ML estimates for known or invented materials:

When the W(111)/1L-Bi₂Se₃ junction is calculated with ML-r2SCAN+rVV10, the work per unit area to rigidly separate the interface is 4.62 J/m^2.
When monolayer GaSe on ZrC(100) is calculated with ML-r2SCAN+rVV10, the work per unit area to rigidly separate the interface is 0.48 J/m^2.
When the ZrTe₂/1L-α-In₂Se₃ (octahedral In down) junction is calculated with ML-r2SCAN+rVV10, the work per unit area to rigidly separate the interface is 0.28 J/m^2.
When the Pd(110)/1L-WSSe (S side down) junction is calculated with ML-r2SCAN+rVV10, the work per unit area to rigidly separate the interface is 1.51 J/m^2.
We ran ML-r2SCAN+rVV10 on the Pd(111)/1L-TiS₃ junction and found that its work per unit area to rigidly separate the interface is 1.71 J/m^2.
We ran ML-r2SCAN+rVV10 on the Cu(100)/1L-MoSe₂ junction and found that its work per unit area to rigidly separate the interface is 0.99 J/m^2.
When the Ti(0001)/1L-Sb₂Te₃ junction is calculated with ML-r2SCAN+rVV10, the work per unit area to rigidly separate the interface is 4.03 J/m^2.
We ran ML-r2SCAN+rVV10 on the Td-MoTe₂/1L-WSi₂N₄ junction and found that its work per unit area to rigidly separate the interface is 0.27 J/m^2.
When the Ag(100)/1L-h-BN junction is calculated with ML-r2SCAN+rVV10, the work per unit area to rigidly separate the interface is 0.39 J/m^2.
When the Ir(111)/1L-GaSe junction is calculated with ML-r2SCAN+rVV10, the work per unit area to rigidly separate the interface is 0.88 J/m^2.
We ran ML-r2SCAN+rVV10 on the Tl(0001)/1L-ZrS₃ junction and found that its work per unit area to rigidly separate the interface is 0.48 J/m^2.
We ran ML-r2SCAN+rVV10 on the Rh(111)/1L-MoSSe (Se side down) junction and found that its work per unit area to rigidly separate the interface is 1.40 J/m^2.
We ran ML-r2SCAN+rVV10 on the Sb(01-12)/1L-GeS junction and found that its work per unit area to rigidly separate the interface is 0.40 J/m^2.
We ran ML-r2SCAN+rVV10 on monolayer MoSSe (Se side down) on ZrSiS and found that its work per unit area to rigidly separate the interface is 0.30 J/m^2.
When the TaC(100)/1L-InSe junction is calculated with ML-r2SCAN+rVV10, the work per unit area to rigidly separate the interface is 0.57 J/m^2.
We ran ML-r2SCAN+rVV10 on the V(110)/1L-SnS₂ junction and found that its work per unit area to rigidly separate the interface is 8.31 J/m^2.